Values estimated by a neural network for materials that may not exist (not simulated directly):

| Formula | Space group | System | Functional | Remark | Result |
|---|---|---|---|---|---|
| largely disordered Al3Ir on a-SiO2 | - | - | ML-DFT (r2SCAN) | a learned potential made the glass | unrelaxed work of separation 1.41 J/m² |
| KIn3SnPbO9 | P4_3, no. 78 | - | ML-DFT (r2SCAN) | - | mean lattice thermal conductivity with one isotope of each element at 300 K by the Boltzmann equation in r2SCAN 3.6 W/(m K) |
| Hf2CdCoO6 | P-43m, no. 215 | Hf self-interstitial | ML-r2SCAN with HSE06 band edges | further charges may be stable | transition level above valence band (+1/0) 3.58 eV |
| amorphous P33Sb24Te43 | - | - | ML-r2SCAN with HSE06's shift | a learned potential made the glass; this method failed a lab check | predicted Tauc gap 0.56 eV |
| ThNbN | P4/mmm, no. 123 | - | ML-DFT (r2SCAN) | - | predicted band gap 0.00 eV |
| Rh3Si on a-Al2O3 | - | - | ML-DFT (r2SCAN) | a learned potential made the glass | unrelaxed work of separation 1.25 J/m² |
| amorphous Zr32Nb32La19Y17 oxide | - | - | ML-DFT (r2SCAN) | a learned potential made the glass | static dielectric constant 23.0 |
| Lu3Hf12Th3Zr2 | Pnma, no. 62 | - | ML-hybrid DFT (HSE06) | - | predicted band gap 0.00 eV |